| Compound | Symmetry | System | Theory | Remark | Result |
|---|---|---|---|---|---|
| La2Mg3GaSbPt13 | R-3m | Pt migration by the interstitial mechanism, path: the easiest | ML-r²SCAN on a learned potential's paths | - | migration barrier 1.16 eV |
| Cu$_{5}$MnF$_{12}$ | Cmc2$_{1}$ | - | ML-r²SCAN+U+rVV10 | - | shear modulus 24.6 GPa |
| Zr$_{2}$TiO$_{6}$ (10$\bar{1}$0) surface | P$\bar{6}$2m | from the bulk band edges | ML-hybrid DFT (HSE06) | - | ionization energy 8.21 eV |
| Sc$_{17}$GaMo$_{3}$O$_{36}$ | P1 | - | ML-DFT (r2SCAN) | - | electron effective mass 15.3 electron masses |
| Ca (100) [Fm$\bar{3}$m]/AgScSe$_{2}$ (10$\bar{1}$0) [P$\bar{3}$m1] | - | - | ML-r²SCAN+rVV10 | this method failed a lab check | work of separation 1.81 J/m² |
| CaSc$_{2}$Se$_{4}$ | Fd$\bar{3}$m | at 300 K | ML-r²SCAN+rVV10 | - | isotopically pure lattice thermal conductivity 3.15 W/(m K) |
| Co-doped Ti at 700 K | - | - | ML-DFT (r2SCAN) | - | free energy of segregation to grain boundaries -0.66 eV |
| largely disordered Pt on amorphous SiO2 | - | - | ML-DFT (r2SCAN) | a learned potential made the glass | unrelaxed work of separation 0.43 J/m² |
| RbNi2P2 | Cmcm | Rb and P on each other's sites, charge: 0 | ML-DFT (r2SCAN) | - | energy to exchange two nearby atoms 4.64 eV |
| SrNi$_{5}$ (100) surface | Cmcm | - | ML-DFT (PBEsol) | - | surface energy 1.61 J/m² |
| amorphous Ge29Sb22Se49 | - | - | ML-r²SCAN+rVV10 | a learned potential made the glass | formation energy -0.11 eV/atom |
| a-Si$_{0.8}$Ta$_{0.2}$O$_{1.28}$N$_{0.55}$/GaN insulator-semiconductor interface | - | - | ML-r²SCAN with hybrid band edges | a learned potential made the glass; this method failed a lab check | electron barrier 2.21 eV |
| PaHBr$_{2}$ | Fm$\bar{3}$m | - | ML-r²SCAN+rVV10 | - | plasma frequency 0.83 eV |
| GeTe (100) [Fm$\bar{3}$m]/Sr$_{2}$TiO$_{4}$ (001) [I4/mmm] | - | - | ML-r²SCAN+rVV10 with HSE06 band edges | - | valence offset (film less substrate) 2.92 eV |
| Fm-3m KCl(100) on P63/mmc Zr2N2S(0001) | - | - | ML-r²SCAN+rVV10 | this method failed a lab check | work of separation 0.36 J/m² |
| TiP/c-BN (001) Schottky contact | - | - | ML-DFT (r2SCAN) | - | interface energy 3.53 J/m² |